Estimated by a model fitted to DFT

tetragonal Zr9S2 (001) on top of cubic BaTe (100) by ML-r2SCAN+rVV10 (remark: this method failed a lab check: work of separation) → work of separation 1.16 J/m²
Cmcm YGe3(001) on Pm-3n Mo3Ge(111) by ML-r2SCAN+rVV10 → work of separation 3.49 J/m²
Ni (001)/rhombohedral trifluoride-type AlF3 (11−20) by ML-r2SCAN+rVV10 (remark: this method failed a lab check: a work of adhesion's change between two substrates) → work of separation 0.4 J/m²
tetragonal BiOI (001) on top of tetragonal GeO2 (100) by ML-r2SCAN+rVV10 → work of separation 0.17 J/m²
P63/mmc Ru(0001) on Imma MgB7(011) by ML-r2SCAN+rVV10 (remark: this method failed a lab check: work of separation) → work of separation 4.02 J/m²
Pt3Sn(111) on MoSi2(110) (molybdenum disilicide structure) by ML-r2SCAN+rVV10 (remark: this method has passed no lab check, and failed one on pairs that react) → work of separation 3.56 J/m²
hexagonal ZrNi3 (10-11) on top of C15 ScNi2 (110) by ML-r2SCAN+rVV10 → work of separation 4.51 J/m²
Pm-3m FeRh(100) on C2/m Ga4GeO8(001) by ML-r2SCAN+rVV10 (remark: this method failed a lab check: work of separation) → work of separation 2.68 J/m²